Values estimated by a neural network for known or invented materials (not simulated directly):

Calculations on potassium telluride (110) deposited on BaAu$_{2}$P$_{4}$(001) with ML-r2SCAN+rVV10 with HSE06 band edges yield a valence offset (film less substrate) of -1.04 eV.
With ML-r2SCAN+rVV10 with HSE06 band edges, we obtain for rhombohedral indium monoselenide (0001) deposited on Bi$_{2}$Se$_{3}$O$_{10}$(100), fit 2 a valence offset (film less substrate) of 3.22 eV.
With ML-r2SCAN+rVV10 with HSE06 band edges, we obtain for copper gallium sulfide (110) deposited on monoclinic alumina(100) a valence offset (film less substrate) of 2.32 eV.
With ML-r2SCAN+rVV10 with HSE06 band edges, we obtain for aluminum phosphide (100) deposited on strontium orthotitanate (001) a valence offset (film less substrate) of 2.65 eV.
With ML-r2SCAN+rVV10 with HSE06 band edges, we obtain for selenium(10$\bar{1}$0) deposited on lithium zinc nitride (110) a valence offset (film less substrate) of -0.19 eV.
With ML-r2SCAN+rVV10 with HSE06 band edges, we obtain for barium orthostannate (001) deposited on germanium(110) a valence offset (film less substrate) of -3.04 eV.
Calculations on phosphorus(010) deposited on nickel titanate (0001) with ML-r2SCAN+rVV10 with HSE06 band edges yield a valence offset (film less substrate) of 1.61 eV.
With ML-r2SCAN+rVV10 with HSE06 band edges, we obtain for triclinic HZO(001) [baddeleyite (001)] deposited on beryllium sulfide (110) a valence offset (film less substrate) of -1.84 eV.
With ML-r2SCAN+rVV10 with HSE06 band edges, we obtain for magnesium dititanate (001) deposited on GST124(0001) a valence offset (film less substrate) of -2.13 eV.
With ML-r2SCAN+rVV10 with HSE06 band edges, we obtain for lanthanum oxybromide (001) deposited on tin selenide (010) [Cmcm] a valence offset (film less substrate) of -3.50 eV.
Calculations on R-3m KBiS2(10-14) on P-4m2 InGaP2(100) [zincblende (110)] with ML-r2SCAN+rVV10 with HSE06 band edges yield a valence offset (film less substrate) of -1.01 eV.
Calculations on Pmc21 AlInN2(010) [wurtzite (10-10)] on P4/nmm BiOBr(001) with ML-r2SCAN+rVV10 with HSE06 band edges yield a valence offset (film less substrate) of 2.05 eV.